Estimates for ideal, clean interfaces

film of Hf3Te2(001) [I4/mmm] on Pm(0001) [P63/mmc] / ML-estimated r2SCAN+rVV10 / ideal work of separation (W_sep): 1.4 J/m²